A fitted model's guesses (not calculations).

* La15Al4Ag6 (space group I4/mmm): ML-r2SCAN+rVV10 elastic tensor component C13 32 GPa
* monoclinic Ca4Ru5Ag (space group C2/m): ML-r²SCAN elastic tensor component C13 44 GPa
* Ir3Pt3In2 (space group Immm): ML-r²SCAN elastic tensor component C13 193 GPa
* orthorhombic Sr4Ti3Sn (space group Pmm2): ML-r²SCAN elastic tensor component C13 16 GPa
* monoclinic Tb5GaIr2Pt2Se13 (space group C2/m): ML-r2SCAN+rVV10 elastic tensor component C13 53 GPa
* tetragonal FeAu6Ag (space group P4/mmm): ML-r²SCAN elastic tensor component C13 132 GPa
* Y3Ag2 (space group R-3m): ML-r²SCAN elastic tensor component C13 41 GPa
* tetragonal Mg3Sc2Ge10 (space group I4/mmm): ML-r²SCAN elastic tensor component C13 47 GPa
* YTa2Ge2 (space group I4/mmm): ML-r²SCAN elastic tensor component C13 79 GPa
* monoclinic Zr3Pt7Si4 (space group C2/m): ML-r²SCAN elastic tensor component C13 154 GPa
* monoclinic RhAlGe2 (space group Cm): ML-r²SCAN elastic tensor component C13 78 GPa
* tetragonal Ba5Pd2Ag (space group I4/mcm): ML-r²SCAN elastic tensor component C13 16 GPa
* tetragonal SrZnFeO4 (space group I4mm): ML-r2SCAN+U elastic tensor component C13 103 GPa
* YSc2TiC4 (space group Pc): ML-r²SCAN elastic tensor component C13 84 GPa
* trigonal Tm4Sc8Si3Ni16Sn (space group P3m1): ML-r²SCAN elastic tensor component C13 82 GPa
* tetragonal Y2MnPt7P3 (space group I-4m2): ML-r²SCAN elastic tensor component C13 143 GPa
* trigonal TmZnGa7AgAu2 (space group P3m1): ML-r²SCAN elastic tensor component C13 64 GPa
* triclinic SrY4Hf6MgN12 (space group P1): ML-r²SCAN elastic tensor component C13 104 GPa
* hexagonal Sc2ZrAl3 (space group P6_3/mmc): ML-r²SCAN elastic tensor component C13 48 GPa
* hexagonal Sc3As2S (space group P6_3/mmc): ML-r²SCAN elastic tensor component C13 58 GPa
* tetragonal Ba2Pt3BiGa4 (space group P-4m2): ML-r²SCAN elastic tensor component C13 67 GPa
* rhombohedral In8SeTe3 (space group R-3m): ML-r2SCAN+rVV10 elastic tensor component C13 23 GPa
* orthorhombic Bi3LaO (space group Cmcm): ML-r²SCAN elastic tensor component C13 32 GPa
* trigonal Hf2Cr2Se3S3 (space group P3): ML-r²SCAN elastic tensor component C13 32 GPa